Calculated results with some random noise added

compound & case & method & remark & result \\
\hline
monoclinic HfO2 & 1NN complex of Zr substituting for Hf with Mg on the Hf sublattice & approximate HSE06 & - & transition level for 0/-2 relative to the VBM 1.85 eV \\
α-quartz SiO2 & nearest-neighbor pair of a S_O substitution and C substituting for O & approximate HSE06 & C_O–S_O(-1) has rearranged away from the named sites & binding energy of the -1 complex 0.83 eV \\